* FeVSi2O6 [Pbca]: ML-r2SCAN+U shifted to the HSE06 gap refractive index extrapolated to infinite wavelength 1.8
* Sc2SiO5 [Pnnm]: ML-r2SCAN shifted to the HSE06 gap refractive index extrapolated to infinite wavelength 1.8
* CsAsS3 [P21]: ML-r2SCAN+rVV10 shifted to the HSE06 gap refractive index extrapolated to infinite wavelength 2.2
* Rb6Pa3In2Ag4PSe14 [P2/m]: ML-r2SCAN+rVV10 shifted to the HSE06 gap refractive index extrapolated to infinite wavelength 2.6
* K2SnCl6 [P4/mnc]: ML-r2SCAN+rVV10 shifted to the HSE06 gap refractive index extrapolated to infinite wavelength 1.7
* Ga12H21FY2O [C2/c]: ML-r2SCAN+rVV10 shifted to the HSE06 gap refractive index extrapolated to infinite wavelength 2.3
* RbSnBi [C2221]: ML-r2SCAN+rVV10 shifted to the HSE06 gap refractive index extrapolated to infinite wavelength 3.8
* Mg8Ti7Se11O5 [P-1]: ML-r2SCAN+U shifted to the HSE06 gap refractive index extrapolated to infinite wavelength 3.0
* Ca2CrV2O8 [R-3m]: ML-r2SCAN+U shifted to the HSE06 gap refractive index extrapolated to infinite wavelength 2.2
* Ca6Al3BO12 [R-3c]: ML-r2SCAN shifted to the HSE06 gap refractive index extrapolated to infinite wavelength 1.7
* AgHf(BiO3)2 [C2/c]: ML-r2SCAN shifted to the HSE06 gap refractive index extrapolated to infinite wavelength 2.6
* ZnMnCoO4 [P4122]: ML-r2SCAN+U shifted to the HSE06 gap refractive index extrapolated to infinite wavelength 2.3
* CuTa2O6 [P42/mnm]: ML-r2SCAN+U shifted to the HSE06 gap refractive index extrapolated to infinite wavelength 2.2
* MgPtTeO6 [P42nm]: ML-r2SCAN shifted to the HSE06 gap refractive index extrapolated to infinite wavelength 2.2
* RbNaIn2Br6 [R3]: ML-r2SCAN+rVV10 shifted to the HSE06 gap refractive index extrapolated to infinite wavelength 2.0
* RbCaScBr6 [P312]: ML-r2SCAN+rVV10 shifted to the HSE06 gap refractive index extrapolated to infinite wavelength 1.7
* C18H15NO6 [P-1]: ML-r2SCAN+rVV10 shifted to the HSE06 gap refractive index extrapolated to infinite wavelength 1.8
* LaYF6 [C2221]: ML-r2SCAN shifted to the HSE06 gap refractive index extrapolated to infinite wavelength 1.52
* K2SCl6 [Fm-3m]: ML-r2SCAN+rVV10 shifted to the HSE06 gap refractive index extrapolated to infinite wavelength 2.1
* Fe3CoF12 [C2/m]: ML-r2SCAN+rVV10 shifted to the HSE06 gap refractive index extrapolated to infinite wavelength 1.6
* AgFeV2O7 [P21/c]: ML-r2SCAN+U shifted to the HSE06 gap refractive index extrapolated to infinite wavelength 2.2
* YInTeO6 [P312]: ML-r2SCAN shifted to the HSE06 gap refractive index extrapolated to infinite wavelength 1.9
* orthorhombic langbeinite-type K2Cd2(SO4)3: ML-r2SCAN shifted to the HSE06 gap refractive index extrapolated to infinite wavelength 1.6
* RbAcNb2O7 [P4/mmm]: ML-r2SCAN shifted to the HSE06 gap with spin–orbit coupling refractive index extrapolated to infinite wavelength 2.0